crystal; symmetry; functional; predicted band gap [eV]
Pb6Ca2YO9; No. 148; ML-r2SCAN+rVV10; 0.00
CoIrCl6; No. 1; ML-r2SCAN+U+rVV10; 0.04
CaBe8Al2N8; No. 2; ML-r²SCAN; 3.94
Cr2Pd5Pt5; P-3m1; ML-r²SCAN; 0.00